Provenance: each value below was estimated by a machine-learned model emulating the named method, and none was calculated or measured. Some random noise has been added.

For In substituting for Si at the plane of contact between VGe2 and Si(110) (remark: an idealized interface), we find the ML-predicted r2SCAN segregation energy (negative when the best interface site is more stable than a site inside the semiconductor) to be about -1.43 eV.
The ML-predicted r2SCAN number for the minimum segregation energy (interface minus semiconductor interior, at the most favourable site) of substitutional B at the interface of ErSi on Ge(110) (remark: an idealized interface) is about -0.5 eV.
System: the vanadium interstitial sitting between the VIr (relaxed from COD 2310206) film and the Si(111) surface (remark: an idealized interface); functional: ML-predicted r2SCAN; segregation energy (final minus initial energy as the dopant leaves the semiconductor interior for the best interface site): -1.5 eV.
In ML-predicted r2SCAN, the interface segregation energy (lowest-energy interface site minus semiconductor bulk site) associated with one Sb atom in place of a host Ge atom at the ZrSi2 (C49)/Ge(110) interface (remark: an idealized interface) is -1.34 eV.
This section concerns the P_Ge substitutional defect at the boundary between Ge(111) and a film of Zr3Si2 (remark: an idealized interface), whose segregation energy (final minus initial energy as the dopant leaves the semiconductor interior for the best interface site) in ML-predicted r2SCAN is -2.17 eV.
What does ML-predicted r2SCAN give for the best-site segregation energy of an interface between LaRh2 and Ge(110) containing interstitial Pt (remark: an idealized interface)? -2.6 eV.
Using ML-predicted r2SCAN, we find that the segregation energy (best interface site versus semiconductor bulk, negative values favour pile-up) for a substitutional As atom at the junction of Pt2Si and SiGe(110) (remark: an idealized interface) is -0.69 eV.
Q: What is the ML-predicted r2SCAN interface segregation energy (lowest-energy interface site minus semiconductor bulk site) for Si at a site normally held by Ge at the interface that Ge(001) forms with NiGe (remark: an idealized interface)? A: about -0.2 eV.
Note on the Nb2Se/Si(001) interface with interstitial Ag (remark: an idealized interface): interfacial segregation energy (energy at the preferred interface site, taking the semiconductor interior as zero) with ML-predicted r2SCAN is -1.7 eV.
Result for an extra H atom between lattice sites at an interface site in the Sb (arsenic type)/Si(110) stack (remark: an idealized interface), ML-predicted r2SCAN level, best-site segregation energy (interface minus semiconductor interior): -0.97 eV.
Evaluating the dopant segregation energy (best interface site relative to the semiconductor interior, negative if the interface is preferred) for the MoNi4/Si(111) interface with the N_Si substitutional defect (remark: an idealized interface) with ML-predicted r2SCAN gives -2.5 eV.
The bulk-to-interface segregation energy for P occupying one Ge site at the interface of Sb (arsenic type) on Ge(001) (remark: an idealized interface), according to ML-predicted r2SCAN, is -1.12 eV.
Based on ML-predicted r2SCAN, the interfacial segregation energy for the Mo interstitial at the interface of Ge(110) with an overlayer of LaGe (remark: an idealized interface) is estimated at -2.17 eV.
Result for As at a site normally held by Si at the plane of contact between amorphous Al2Mg2O5 and Si(001) (remark: an idealized interface; a learned potential made the glass), ML-predicted r2SCAN level, interfacial dopant segregation energy: -0.5 eV.
In the ML-predicted r2SCAN description of substitutional P on the Si site at the SiGe(110) face beneath a layer of WSi2 (MoSi2 type) (remark: an idealized interface), the bulk-to-interface segregation energy is about -0.8 eV.
Density functional theory with ML-predicted r2SCAN puts the segregation energy (energy change on moving the dopant from inside the semiconductor to its most stable interface site) for the Fe_i defect at the SiGe(110) face beneath a layer of TiSi (remark: an idealized interface) at -3.5 eV.
The table lists the ML-predicted r2SCAN solute segregation energy (energy with the dopant at its preferred interface site less that with it in the semiconductor) for the MgPd/Si(111) heterointerface hosting substitutional S on the Si site (remark: an idealized interface) as about -1.6 eV.
[ML-predicted r2SCAN] The solute segregation energy (energy with the dopant at its preferred interface site less that with it in the semiconductor) for the Mo interstitial in the interfacial region of Yb3Ge5/Ge(001) (remark: an idealized interface) is -2.5 eV.
